Machine-learning estimates for real and hypothetical materials (not first-principles results).

Task: estimate the ML-r²SCAN+rVV10 result for amorphous Lu₀.₆₆Mg₀.₁₉Ba₀.₁Al₀.₀₅O₀.₉₈₅N₀.₂₄₆ (remark: a learned potential made the glass).
Answer: Young's modulus 105 GPa

Task: estimate the ML-r²SCAN+rVV10 result for amorphous Al₀.₆₆Hf₀.₂₁Sc₀.₁₃O₁.₄₄₂N₀.₁₀₉ (remark: a learned potential made the glass).
Answer: Young's modulus 155 GPa

Q: What does ML-r²SCAN+rVV10 give for amorphous Si₁₂Sb₄Te₇₆Se₈ (remark: a learned potential made the glass)?
A: The Young's modulus is 17.7 GPa.

Task: estimate the ML-r²SCAN+rVV10 result for amorphous B36Si33Al31 oxynitride with 45% N (remark: a learned potential made the glass).
Answer: Young's modulus 133 GPa

Task: estimate the ML-r²SCAN+rVV10 result for amorphous Ga₀.₆₃Al₀.₃₇O₁.₃₆₉N₀.₀₈₇ (remark: a learned potential made the glass).
Answer: Young's modulus 132 GPa

Q: What does ML-r²SCAN+rVV10 give for amorphous 34.5Nb₂O₅–46BaO–9.4Al₂O₃–10.1ZrO₂ (mol%) (remark: a learned potential made the glass)?
A: The Young's modulus is 60 GPa.

Q: What does ML-r²SCAN+rVV10 give for amorphous 70.1HfO₂–13La₂O₃–16.9SiO₂ (mol%) (remark: a learned potential made the glass)?
A: The Young's modulus is 114 GPa.

Q: What does ML-r²SCAN+rVV10 give for amorphous 54.2ZrO₂–32.8TiO₂–13La₂O₃ (mol%) (remark: a learned potential made the glass)?
A: The Young's modulus is 116 GPa.

Q: What does ML-r²SCAN+rVV10 give for amorphous C₇₅B₁₁N₁₄ (ρ = 2.510 g/cm³) (remark: a learned potential made the glass)?
A: The Young's modulus is 333 GPa.

Q: What does ML-r²SCAN+rVV10 give for amorphous Hf52Ti31Si17 oxide (remark: a learned potential made the glass)?
A: The Young's modulus is 123 GPa.

Task: estimate the ML-r²SCAN+rVV10 result for amorphous 63Ga₂O₃–37Sc₂O₃ (mol%) (remark: a learned potential made the glass).
Answer: Young's modulus 120 GPa

Q: What does ML-r²SCAN+rVV10 give for amorphous C₇₆H₂₄ (ρ = 2.195 g/cm³) (remark: a learned potential made the glass)?
A: The Young's modulus is 242 GPa.